* nickel rhodium silicide (Ni3Rh4Si) in I4/mmm, #139: ML-HSE06 estimated bandgap energy 0.0 eV
* RbLi10Mg9Al11B6O40 in Cm, #8: ML-HSE06 estimated bandgap energy 6.0 eV
* Li31TmPO8Cl15 in P4mm, #99: ML-HSE06 (remark: 4f levels left out) estimated bandgap energy 3.3 eV
* GdCuCa in P63/mmc: ML-HSE06 estimated bandgap energy 0.0 eV